Neural-network predictions for real and hypothetical materials (not simulated directly).

With ML-r2SCAN, we obtain for MgTa₂Ru₃ (#123) a single-crystal elastic constant C66 of 115.9 GPa.
With ML-r2SCAN, we obtain for Ga₄SiP₈ (#88) a single-crystal elastic constant C66 of 53.0 GPa.
With ML-r2SCAN, we obtain for NaZr₄N₄ (#87) a single-crystal elastic constant C66 of 102.0 GPa.
With ML-r2SCAN+rVV10, we obtain for C2H6CaO6 (P21/c) a single-crystal elastic constant C66 of 15.2 GPa.
Calculations on LiCuGa₂Se₄ (#82) with ML-r2SCAN+rVV10 yield a single-crystal elastic constant C66 of 37.0 GPa.
With ML-r2SCAN, we obtain for Rh4GeIn3 (Pm) a single-crystal elastic constant C66 of 69.2 GPa.
With ML-r2SCAN, we obtain for PrAl₂Si₂ (#57) a single-crystal elastic constant C66 of 53.5 GPa.
Calculations on La₃Fe₃Zn (#12) with ML-r2SCAN yield a single-crystal elastic constant C66 of 17.4 GPa.
Calculations on SrAl₄ (#139) with ML-r2SCAN yield a single-crystal elastic constant C66 of 33.2 GPa.
With ML-r2SCAN, we obtain for Ga₅InBi (#123) a single-crystal elastic constant C66 of 6.4 GPa.
Calculations on YLuZrSnMo5 (Pnma) with ML-r2SCAN yield a single-crystal elastic constant C66 of 54.7 GPa.
With ML-r2SCAN, we obtain for LiPdP₂O₇ (#5) a single-crystal elastic constant C66 of 36.6 GPa.
Calculations on SrLa₅Se₆ (#12) with ML-r2SCAN+rVV10 yield a single-crystal elastic constant C66 of 38.5 GPa.
Calculations on HfCrAsO (#129) with ML-r2SCAN yield a single-crystal elastic constant C66 of 94.1 GPa.
Calculations on As₃Al₂ (#2) with ML-r2SCAN yield a single-crystal elastic constant C66 of 32.9 GPa.
With ML-r2SCAN, we obtain for Ca₂GaAu (#38) a single-crystal elastic constant C66 of 27.8 GPa.
Calculations on BaNi2GaGe (P4/nmm) with ML-r2SCAN yield a single-crystal elastic constant C66 of 14.3 GPa.
With ML-r2SCAN+rVV10, we obtain for Ba₂Cu₂ZrSe₅ (#12) a single-crystal elastic constant C66 of 34.8 GPa.
Calculations on Sc₂O₂F₃ (#15) with ML-r2SCAN yield a single-crystal elastic constant C66 of 55.0 GPa.
Calculations on YPt₆Nb₆ (#71) with ML-r2SCAN yield a single-crystal elastic constant C66 of 79.1 GPa.
Calculations on C2S (#62) with ML-r2SCAN+rVV10 yield a single-crystal elastic constant C66 of 44.7 GPa.
With ML-r2SCAN, we obtain for ScIrNi₃ (#107) a single-crystal elastic constant C66 of 91.5 GPa.
Calculations on SrPt₂ZnAg (#119) with ML-r2SCAN yield a single-crystal elastic constant C66 of 28.2 GPa.
Calculations on Cs3BaZrSbTe3 (P21/c) with ML-r2SCAN yield a single-crystal elastic constant C66 of 5.1 GPa.
Calculations on Pr₄Nd₆Mg₅Si₃Ge₂O₃₀ (#129) with ML-r2SCAN yield a single-crystal elastic constant C66 of 81.1 GPa.
Calculations on V4Ni5Pd (P4/mmm) with ML-r2SCAN yield a single-crystal elastic constant C66 of 59.3 GPa.
With ML-r2SCAN, we obtain for Pd₄PtMg (#15) a single-crystal elastic constant C66 of 70.7 GPa.
With ML-r2SCAN, we obtain for Sr₂GeP₂ (#4) a single-crystal elastic constant C66 of 32.5 GPa.
With ML-r2SCAN, we obtain for Ga₁₀Ni₂Sn₁₂RuPt₅ (#71) a single-crystal elastic constant C66 of 42.3 GPa.
With ML-r2SCAN+rVV10, we obtain for BaSbS (#139) a single-crystal elastic constant C66 of 36.7 GPa.
Calculations on SrCaAs₂ (#26) with ML-r2SCAN yield a single-crystal elastic constant C66 of 31.8 GPa.
With ML-r2SCAN, we obtain for Sc₂CaPt₅B₂ (#127) a single-crystal elastic constant C66 of 72.0 GPa.